ML estimates:

We ran ML-r2SCAN meta-GGA on tetragonal CdCl2F2Tl2 (I4/mmm, #139) and found that its effective mass of a hole (m*h) is 1.32 m_0.
When tetragonal Cs2I3O2Rb5 (I4/mmm, #139) is calculated with ML-r²SCAN+rVV10, the effective mass of a hole (m*h) is 1.85 m_0.
We ran ML-r2SCAN meta-GGA on CaFe2O4-type strontium yttrate and found that its effective mass of a hole (m*h) is 3.17 m_0.
We ran ML-HSE06 with spin-orbit coupling where it matters, averaged at 300 K, over all directions on monoclinic RbS4SbSi (P21/m, #11) and found that its average hole effective mass (HSE06) is 1.58 m_0.
We ran ML-r2SCAN meta-GGA on triclinic In3Mg6O30V5Y6 (P-1, #2) and found that its effective mass of a hole (m*h) is 15.2 m_0.
When monoclinic Ba6PdS5 (C2/m, #12) is calculated with ML-r²SCAN+rVV10, the effective mass of a hole (m*h) is 2.36 m_0.
When triclinic CuInSe3Sn (P-1, #2) is calculated with ML-r²SCAN+rVV10, the effective mass of a hole (m*h) is 0.77 m_0.
We ran ML-r2SCAN meta-GGA on monoclinic GeLiO5Pa (C2/c, #15) and found that its effective mass of a hole (m*h) is 2.29 m_0.
We ran ML-r²SCAN+rVV10, without spin-orbit coupling, averaged at 300 K, over all directions on Co8Ge9Te7 (P1) and found that its mean hole effective mass mh* is 0.65 m_0.
We ran ML-r2SCAN meta-GGA on orthorhombic ordered Mg0.5Zn0.5S (Pca21, #29) and found that its effective mass of a hole (m*h) is 1.46 m_0.
When orthorhombic BaMgSb2Sr (Cmc21, #36) is calculated with ML-r²SCAN+rVV10, the effective mass of a hole (m*h) is 0.45 m_0.
When triclinic CdCu4O32Rh12Sr7 (P-1, #2) is calculated with ML-r2SCAN meta-GGA, the effective mass of a hole (m*h) is 8.2 m_0.
When rhombohedral CoIr3K4S8 (R-3m, #166) is calculated with ML-r2SCAN meta-GGA, the effective mass of a hole (m*h) is 1.83 m_0.
When tetragonal ordered Ba0.25Sr0.75TiO3 (P4/mmm, #123) is calculated with ML-r2SCAN meta-GGA, the effective mass of a hole (m*h) is 1.97 m_0.
When orthorhombic ordered Al0.5In0.5AgTeSe (I212121, #24) is calculated with ML-r2SCAN meta-GGA, the effective mass of a hole (m*h) is 0.67 m_0.
We ran ML-r2SCAN meta-GGA on monoclinic Li3N6ScU2 (C2/m, #12) and found that its effective mass of a hole (m*h) is 1.48 m_0.
When rhombohedral ordered Cs0.375Na0.125K0.5Cl (R-3m, #166) is calculated with ML-r²SCAN+rVV10, the effective mass of a hole (m*h) is 4.7 m_0.
When BaMn3S4 (Ama2) is calculated with ML-r2SCAN meta-GGA, the effective mass of a hole (m*h) is 3.3 m_0.
We ran ML-r2SCAN meta-GGA on triclinic Cu2LaO5S2Y3 (P1, #1) and found that its effective mass of a hole (m*h) is 1.56 m_0.
We ran ML-r²SCAN+rVV10 on orthorhombic ordered Sr2YAl0.5In0.5Te5 (Cmc21, #36) and found that its effective mass of a hole (m*h) is 0.82 m_0.
We ran ML-r2SCAN meta-GGA on monoclinic tantalum oxide nitride (C2/m, #12) and found that its effective mass of a hole (m*h) is 2.19 m_0.
We ran ML-r²SCAN+U on Bi2TiMnO6 (C2/c) and found that its effective mass of a hole (m*h) is 6.1 m_0.
We ran ML-r2SCAN meta-GGA on trigonal Bi2CaO6 (P-31m, #162) and found that its effective mass of a hole (m*h) is 5.1 m_0.
When tetragonal CdGe2O4 (I41/amd, #141) is calculated with ML-r2SCAN meta-GGA, the effective mass of a hole (m*h) is 1.97 m_0.
When Ba2BeCuO6 (C2/m) is calculated with ML-r²SCAN+U, the effective mass of a hole (m*h) is 4.8 m_0.
When hexagonal Ga12O17 (P63mc, #186) is calculated with ML-r2SCAN meta-GGA, the effective mass of a hole (m*h) is 4.9 m_0.
When cubic O3SeZn4 (P-43m, #215) is calculated with ML-r2SCAN meta-GGA, the effective mass of a hole (m*h) is 1.23 m_0.
We ran ML-r2SCAN meta-GGA on SrCdRu2O8 (P-1) and found that its effective mass of a hole (m*h) is 10.0 m_0.
When rhombohedral Br8HgLi3Na3 (R-3m, #166) is calculated with ML-r²SCAN+rVV10, the effective mass of a hole (m*h) is 1.97 m_0.
When GeTeO4 (P21/m) is calculated with ML-r²SCAN+rVV10, the effective mass of a hole (m*h) is 2.16 m_0.
When monoclinic C8H10N2O2 (P21, #4) is calculated with ML-r²SCAN+rVV10, the effective mass of a hole (m*h) is 5.7 m_0.
We ran ML-r²SCAN+rVV10 on cubic AsCl6Rb (F-43m, #216) and found that its effective mass of a hole (m*h) is 2.10 m_0.